Output of a DFT surrogate for materials that may not exist:

compound & symmetry & case & method & remark & result \\
\hline
AuAsO$_{4}$ & C2/c, No. 15 & Si replacing As (SiAs) & ML-HSE & further charges may be stable & transition level above valence band (0/-1) 1.12 eV \\
Y7BiSb8Te24 & P21/c & - & ML-HSE & - & estimated band gap 1.03 eV \\
NbPdS3 & C2 & - & ML-r2SCAN+rVV10 & - & estimated band gap 0.00 eV \\
amorphous silicon strontium tin oxide (Sr/(Si+Sr+Sn) = 0.41, Sn/(Si+Sr+Sn) = 0.12) & - & - & ML-r2SCAN with HSE06's shift & a learned potential made the glass; this method failed a lab check & estimated Tauc gap 4.81 eV \\
Sr$_{2}$BiNbO$_{6}$(111) slab & Fm$\bar{3}$m, No. 225 & - & ML-r²SCAN & - & surface energy 0.64 J/m² \\
YTi$_{3}$V$_{3}$Ge$_{6}$ & Pnma, No. 62 & - & ML-r²SCAN & - & plasma frequency 1.51 eV \\
MgAl$_{2}$SiN$_{4}$(110) slab & I$\bar{4}$2m, No. 121 & - & ML-r²SCAN & - & surface energy 2.38 J/m² \\
HgTeO$_{4}$(010) slab & P2/c, No. 13 & from the bulk band edges & ML-r²SCAN & - & ionization energy 7.80 eV \\
CuZn (110) deposited on rutile-type TiO$_{2}$ (100) & - & - & ML-r2SCAN+rVV10 with HSE06 band edges & - & electron barrier 0.29 eV \\
BiIn$_{3}$Te$_{6}$ & P$\bar{1}$, No. 2 & Te-on-Bi antisite (TeBi) & ML-HSE & further charges may be stable & transition level above valence band (+1/0) 0.51 eV \\
CsK$_{4}$AgP$_{2}$ & P6$_{3}$/mmc, No. 194 & - & ML-r2SCAN+rVV10 & - & electron effective mass 0.30 electron masses \\
LiAgCuO$_{2}$ & P1, No. 1 & - & ML-r²SCAN & - & formation energy -0.95 eV per atom \\
PbLa$_{8}$Ta$_{3}$O$_{21}$(10$\bar{1}$) slab & C2, No. 5 & - & ML-r²SCAN & - & surface energy 0.99 J/m² \\
amorphous NbPO5 on GaN & - & - & ML-r2SCAN with hybrid band edges & a learned potential made the glass; this method failed a lab check & electron barrier 1.48 eV \\
Eu$_{3}$PaO$_{6}$(10$\bar{1}$1) slab & R$\bar{3}$, No. 148 & - & ML-RPBE & - & adsorption energy of OH by RPBE -1.16 eV \\
La2AlCrS6 & P21/c & (10-1) surface, from the bulk band edges & ML-r2SCAN+rVV10 & - & ionization energy 5.70 eV \\
CoAl (110) deposited on Si-terminated La$_{2}$SiO$_{5}$ (010) & - & - & ML-r2SCAN+rVV10 with HSE06 band edges & - & electron barrier 2.18 eV \\
Cd$_{3}$Ga$_{2}$S$_{6}$ & R3, No. 146 & - & ML-r2SCAN+rVV10, quasi-harmonic to first order & - & mean linear thermal expansion at 300 K by r2SCAN 6.2 10⁻⁶/K \\
a-Ga-Sb-Ge (33 at.% Sb and 29 at.% Ge, balance Ga) & - & - & ML-r2SCAN with HSE06's shift & a learned potential made the glass; this method failed a lab check & estimated Tauc gap 0.43 eV \\
amorphous tantalum silicon oxide (Ta$_{0.86}$Si$_{0.14}$O$_{2.43}$) & - & - & ML-r2SCAN+rVV10 & a learned potential made the glass & formation energy -3.01 eV/atom \\
Rb$_{4}$ZnBi$_{2}$ & R$\bar{3}$m, No. 166 & vacant Bi site (VBi) & ML-r2SCAN+rVV10 with HSE06 band edges & further charges may be stable & transition level above valence band (0/-1) 1.38 eV \\
Ca$_{2}$MnNpO$_{6}$(01$\bar{1}$2) slab & R$\bar{3}$, No. 148 & from the bulk band edges & ML-HSE & - & ionization energy 4.31 eV \\
La$_{6}$NbRh(001) slab & Pnma, No. 62 & - & ML-r²SCAN & - & work function 2.70 eV \\
Ga$_{4}$GeSb$_{2}$Te & I$\bar{4}$2m, No. 121 & Mg replacing Ga (MgGa) & ML-HSE & further charges may be stable & transition level above valence band (0/-1) 0.02 eV \\
Ti$_{2}$PdC & P6$_{3}$/mmc, No. 194 & neutral vacant Pd site (VPd), under palladium-rich conditions & ML-r²SCAN & - & formation energy 1.82 eV \\
CdSiP2 & I-42d & In on Cd's site & ML-r2SCAN with HSE06 band edges & further charges may be stable & transition level above valence band (+1/0) 2.00 eV \\
monoclinic CuAl (11$\bar{2}$)/orthorhombic CaMnO$_{3}$ (010) stack & - & - & ML-r2SCAN+rVV10 with HSE06 band edges & this method failed a lab check & electron barrier -0.19 eV \\
thallium in ruthenium at 600 K & - & - & ML-r²SCAN & - & free energy of segregation to grain boundaries -0.96 eV \\
KLi$_{2}$Bi$_{3}$Se$_{6}$ & C2/m, No. 12 & - & ML-HSE & - & estimated band gap 1.75 eV \\
CuGa3P2Te2 & P-4m2 & - & ML-r²SCAN & - & electronic permittivity by r2SCAN 10.9 \\
K$_{3}$Mg$_{9}$Al$_{2}$As$_{23}$ & I4/mmm, No. 139 & - & ML-r2SCAN+rVV10 & - & estimated band gap 1.07 eV \\
Cu3Ni2NbO6 & C2/m & - & ML-r²SCAN & - & shear modulus 45.3 GPa \\